According to ML-HSE, BaAc2BeS5 (I4/mmm) has a high-frequency dielectric constant ε$_{∞}$ of 5.60. According to ML-HSE, Ba3Tb4O9 (P21) has a high-frequency dielectric constant ε$_{∞}$ of 3.72. According to ML-r²SCAN, Li$_{4}$Sc$_{3}$Ta$_{7}$Rh$_{8}$Ni$_{3}$Sn$_{6}$Sb$_{4}$ (P2, #3) has a r2SCAN electronic dielectric constant of 19.3. According to ML-r²SCAN, lapieite (CuNiSbS$_{3}$) has a r2SCAN electronic dielectric constant of 17.9.